Predictions of a model fitted to DFT for known or invented materials (not calculations).

Crystal, Functional, Remark, Work of separation [J/m²]
bilayer InI3, ML-r2SCAN+rVV10, this method failed a lab check, 0.185
bilayer LuOCl, ML-r2SCAN+rVV10, this method failed a lab check, 0.295
AuSiS3 in bilayer form, ML-r2SCAN+rVV10, this method failed a lab check, 0.268
AlS bilayer (space group No. 194), ML-r2SCAN+rVV10, this method failed a lab check, 0.225
CrI3 in bilayer form, ML-r2SCAN+rVV10, this method failed a lab check, 0.212
ZrTe2 in bilayer form, ML-r2SCAN+rVV10, this method failed a lab check, 0.323
RhBr3 in bilayer form, ML-r2SCAN+rVV10, this method failed a lab check, 0.227
Sr2Cl(OH)3 in bilayer form, ML-r2SCAN+rVV10, this method failed a lab check, 0.501
CoSbSe4 in bilayer form, ML-r2SCAN+rVV10, this method failed a lab check, 0.340
CrOCl in bilayer form, ML-r2SCAN+rVV10, this method failed a lab check, 0.238
Sb3Te4 in bilayer form, ML-r2SCAN+rVV10, this method failed a lab check, 0.353
WAg2S4 in bilayer form, ML-r2SCAN+rVV10, this method failed a lab check, 0.235